formula & symmetry & system & functional & remark & result \\
\hline
Ba3RaNi4O8 & P3121 & - & ML-r2SCAN+rVV10 & - & incompressibility 94 GPa \\
Ca2Li2Ge5O13 & P-1, #2 & - & ML-DFT-r2SCAN & - & rigidity modulus 34.3 GPa \\
Mn2CoSnIr2 & P1 & - & ML-DFT-r2SCAN & - & predicted bandgap energy 0.00 eV \\
Na(110) on Mg2SiO4(100) (olivine structure) & - & - & ML-r2SCAN+rVV10 with HSE06 band edges & - & n-type barrier height 1.93 eV \\
FeSi4P4 & P1 & P vacancy & ML-r2SCAN with HSE06 band edges & further charges may be stable & acceptor ionization energy (0/-) 1.25 eV \\
ZnBeS2 & Pna21 & Fe on Zn's site & an ML model of the study of a defect (r2SCAN, against HSE06's band edges) & further charges may be stable & ΔHf of the defect at EF = E_VBM + Eg/2 in its most favorable growth limit 0.38 eV \\
Ga4GeS4 & Pa-3, #205 & (100)-oriented surface & ML-DFT-r2SCAN & - & ionization potential (IP) 5.96 eV \\
Co(0001) on Na2O(111) (antifluorite structure) & - & - & ML-r2SCAN+rVV10 & this method failed a lab check & W_sep 0.60 J m⁻² \\
Sn4Cu3BaO12 & Im-3, #204 & 300 K & ML-DFT-r2SCAN & - & lattice contribution to thermal conductivity in the isotopically pure limit 15.9 W/m·K \\
cubic NiSi2(111)/tetragonal HfO2(100) contact & - & - & ML-r2SCAN+rVV10 with HSE06 band edges & this method failed a lab check & n-type barrier height 1.87 eV \\
a-La0.9Tm0.1O0.91N0.39/4H-SiC interface & - & - & ML-r2SCAN with hybrid band edges & a learned potential made the glass; this method failed a lab check; 4f levels left out & conduction band offset (insulator minus the semiconductor) -0.45 eV \\
monolayer WSSe (Se side down) supported on Ir(111) & - & - & ML-r2SCAN+rVV10 with HSE06 band edges & this method failed a lab check & n-type barrier height 1.15 eV \\